Machine-learning estimates, not calculations

| Compound | Symmetry | System | Method | Result |
|---|---|---|---|---|
| beta-silicon nitride | P6_3/m | manganese substituting for silicon adjacent to manganese substituting for silicon | ML-estimated hybrid DFT (HSE06) | pair binding energy for Mn_Si^-2 + Mn_Si^-2 → (Mn_Si-Mn_Si)^-4 (energy released on pairing) -1.6 eV |
| m-hafnia | - | iron interstitial adjacent to tantalum substituting for hafnium | estimated hybrid DFT (HSE06) | pair binding energy for Ta_Hf^+1 + Fe_i^+2 → (Ta_Hf-Fe_i)^+3 (energy released on pairing) -0.3 eV |